ML-r²SCANh predicts that LiPbP3O9 (P-1) has a static permittivity of 10.6.